Surrogate-model predictions

At the ML-estimated r2SCAN+rVV10 level, Ca(111) on VN(001) (rock salt structure) (remark: this method has passed no lab check, and failed one on pairs that react) shows a work of separation of 1.56 J/m2.
According to ML-estimated r2SCAN+rVV10, Cmcm Pd3S(110) on Imma Zn2SnO4(100) [spinel (110)] (remark: this method failed a lab check: work of separation) has a work of separation of 1.75 J/m2.
At the ML-estimated r2SCAN+rVV10 level, YSe(100)/BiSe2(100) (remark: this method failed a lab check: work of separation) shows a work of separation of 1.81 J/m2.
At the ML-estimated r2SCAN+rVV10 level, YNiBi(110)/Sr2TiO4(001) shows a work of separation of 0.99 J/m2.
At the ML-estimated r2SCAN+rVV10 level, I4/mcm CuAl2(211) on Pnma BaCu2S2(001) (remark: this method failed a lab check: work of separation) shows a work of separation of 2.15 J/m2.
At the ML-estimated r2SCAN+rVV10 level, a Na(110) coating on B-terminated CuAl2-type W2B(001) (remark: this method has passed no lab check, and failed one on pairs that react) shows a work of separation of 1.6 J/m2.
At the ML-estimated r2SCAN+rVV10 level, P63mc CdSe(10-10) on R3m Sb2TeSe2(0001) shows a work of separation of 0.33 J/m2.
At the ML-estimated r2SCAN+rVV10 level, a Fe(110) coating on TaN(10−11) (ε-TaN type) (remark: this method has passed no lab check, and failed one on pairs that react) shows a work of separation of 3.74 J/m2.
According to ML-estimated r2SCAN+rVV10, B6P(01-12)/CaPdF6(01-12) has a work of separation of 5.3 J/m2.
At the ML-estimated r2SCAN+rVV10 level, ScGe(111)/Nb4N5(100) shows a work of separation of 2.05 J/m2.
At the ML-estimated r2SCAN+rVV10 level, La4O4Se3(100)/MgCN2(11-20) shows a work of separation of 0.47 J/m2.
According to ML-estimated r2SCAN+rVV10, K2Te(110)/cubic La2O3(110) has a work of separation of 0.66 J/m2.
According to ML-estimated r2SCAN+rVV10, P-6m2 TaN(10-11) on P4/mbm YB4(100) has a work of separation of 3.79 J/m2.
According to ML-estimated r2SCAN+rVV10, ZnSnAs2(110)/NaLuS2(10-14) has a work of separation of 0.51 J/m2.
According to ML-estimated r2SCAN+rVV10, a La(001) coating on Ta-terminated aluminium diboride-type TaB2(0001) (remark: this method has passed no lab check, and failed one on pairs that react) has a work of separation of 2.87 J/m2.
At the ML-estimated r2SCAN+rVV10 level, P-62m TaN(10-11) on P4/mmm FeNi(100) shows a work of separation of 3.34 J/m2.
At the ML-estimated r2SCAN+rVV10 level, R-3c Zr3O(10-11) on I-4 ZnGa2Se4(100) (remark: this method failed a lab check: work of separation) shows a work of separation of 2.22 J/m2.
At the ML-estimated r2SCAN+rVV10 level, Cmc21 MoP2(021) on P63/mmc Ti2GaN(10-10) shows a work of separation of 1.71 J/m2.
At the ML-estimated r2SCAN+rVV10 level, YPd3(100)/ScRh3(111) shows a work of separation of 3.56 J/m2.
According to ML-estimated r2SCAN+rVV10, CuAl2(211)/RbNdS2(10-14) (remark: this method failed a lab check: work of separation) has a work of separation of 0.84 J/m2.
At the ML-estimated r2SCAN+rVV10 level, a Ru(0001) coating on orthorhombic perovskite-type NaTaO3(001) (remark: this method failed a lab check: a work of adhesion's change between two substrates) shows a work of separation of 1.26 J/m2.
According to ML-estimated r2SCAN+rVV10, Sn(110)/Zr(10-10) has a work of separation of 2.88 J/m2.
At the ML-estimated r2SCAN+rVV10 level, Li(110) on Pt-ended PtCoO2(0001) (delafossite structure) (remark: this method has passed no lab check, and failed one on pairs that react) shows a work of separation of 3.75 J/m2.
At the ML-estimated r2SCAN+rVV10 level, rhombohedral MoS2(0001)/MgPSe3(0001) shows a work of separation of 0.27 J/m2.